Machine-learning estimates, not calculations

Calculations on I4/mcm Hf2Si(001) on Fd-3m C(111) with surrogate r²SCAN+rVV10 (remark: this method failed a lab check: work of separation) yield an ideal work of separation (W_sep) of 6.32 J/m^2.